ML-DFT (r2SCAN) predicts that amorphous Ge24As15Se61 (remark: a learned potential made the glass) has a static relative permittivity of 9.3.

ML-r2SCAN+U and HSE06 predicts that C2CeO6Rb (C2/c) has a static ε_r of 8.3.